Machine-learning estimates, not calculations

Compound  Space group  System  Method  Remark  Result
monoclinic HfO₂  -  Na_Hf-Oᵢ associate  ML-predicted HSE06 hybrid DFT  shallow levels aren't counted  (3-/5-) charge transition level above the VBM 3.2 eV
4H-SiC  -  Cl_C-S_C associate  ML-HSE06 hybrid DFT  shallow levels aren't counted  (4+/3+) charge transition level above the VBM 1.08 eV
monoclinic ZrO₂  -  C_O-Oᵢ associate  surrogate HSE06 hybrid DFT  shallow levels aren't counted  (2-/4-) charge transition level above the VBM 3.9 eV
c-Si  -  Coᵢ-Liᵢ associate  ML-predicted HSE06 hybrid DFT  shallow levels aren't counted  (2+/1+) charge transition level above the VBM 0.68 eV
ordered Hf₀.₅Zr₀.₅O₂  Pc  C_O-Ta_Zr associate, ordered alloy  ML-HSE06 hybrid DFT  shallow levels aren't counted  (3+/1-) charge transition level above the VBM 2.83 eV
alpha-quartz SiO₂  P3₂21  Ag_Si-Nᵢ associate  estimated HSE06 hybrid DFT  shallow levels aren't counted  (2-/3-) charge transition level above the VBM 6.1 eV
wurtzite AlN  P63mc  As on N's site next to interstitial Cl  ML-HSE06 hybrid DFT  shallow levels aren't counted  (1+/1-) charge transition level above the VBM 3.32 eV
corundum (Al₂O₃)  -  Be_Al-Cuᵢ associate  surrogate HSE06 hybrid DFT  shallow levels aren't counted  (0/2-) charge transition level above the VBM 7.64 eV